Machine-learning estimates, not calculations

| formula | functional | remark | work of separation W$_{sep}$ [J/m²] |
|---|---|---|---|
| rock-salt NaI(100) on an orthorhombic BaGeO$_3$(001) substrate | estimated r2SCAN+rVV10 | - | 0.49 |
| rhombohedral HgIn(11$\bar{2}$0) on a tetragonal GeO$_2$(100) substrate | estimated r2SCAN+rVV10 | this method failed a lab check: work of separation | 0.58 |